Estimates, from a fitted model

# ML-estimated electrical resistivity [μΩ cm]; ML-estimated formation enthalpy [eV/atom]; ML-estimated linear thermal expansion coefficient [10⁻⁶/K]; ML-estimated melting point [kelvins]; ML-estimated thermal conductivity κ [W/m·K]
LiTb2NdAg2Ge3 60, -0.72, 14.2, 1553, 10.8
Hf0.6Zr0.4Ru0.967 8.5, -0.84, 7.0, 2472, 93
Li6Ni7 10.0, -0.04, 21.4, 959, 79
BaGa9Co2 26.1, -0.33, 15.0, 1040, 30.0
Sr0.9Yb0.1 35.8, -0.04, 23.8, 950, 6.7
MnLa 144, -0.01, 11.8, 1139, 5.3
ZnCo2Sn 17.3, -0.10, 12.8, 1341, 47.7
LuOsBi 160, -0.38, 8.7, 1877, 3.05
K(MnSb)2 (I4/mmm) 218, -0.35, 26.4, 1127, 2.01
Rh2In8Se 161, -0.35, 15.3, 958, 4.85
La2Si1.9245C0.6415 140, -0.70, 10.5, 1686, 1.71
Co3Sb2Se2 173, -0.29, 13.3, 1159, 2.66
Ca2Re3O9 116, -2.20, 7.3, 1666, 4.79
SmPt2Al2C 89, -0.90, 9.2, 1976, 11.7
Gd4Ge3C4 128, -0.48, 10.7, 1765, 9.0
Nb0.8Au0.2 64, -0.08, 7.8, 1891, 15.2
Dy0.4Lu0.6As 67, -1.58, 10.4, 2588, 4.68
Sr5MnRu3 103, 0.04, 19.2, 924, 2.73
Ir2O 30.3, -0.07, 5.0, 1857, 43.1
Ca3AsPb 307, -0.93, 17.2, 1546, 1.04
Hf2SiSe 56, -1.12, 9.3, 2294, 17.6
BaMg5 41.8, -0.06, 20.1, 865, 19.1
N2Nd2Co3 155, -0.82, 10.6, 1615, 3.64
Ca0.01Ta2Zn0.99N 46.0, -0.70, 7.6, 2010, 20.5
Cr2Ga2C 82, -0.17, 12.6, 1391, 7.8
Fe0.98Co0.02B2 91, -0.18, 10.0, 1681, 28.0
Ho4VO 186, -1.01, 11.1, 1564, 1.40
Ba2Cu6P5 33.6, -0.52, 14.8, 1308, 23.2
Ru0.97Ni0.03 (Fm-3m) 9.8, 0.02, 7.2, 2414, 85
La2RhP3 185, -1.35, 12.2, 1862, 5.6
Ta3CoO6 153, -2.47, 6.8, 1888, 3.58
RbNi2S2 176, -0.74, 28.4, 1243, 4.12